Surrogate-model predictions

1. bixbyite Y2O3, -4 state of Cu on Y moving with a neighbouring V_Y: ML-r2SCAN hopping barrier for long-range diffusion 2.27 eV
2. SiC in F-43m, P(i) with charge +5, 3C: ML-estimated HSE06 diffusion barrier 3.61 eV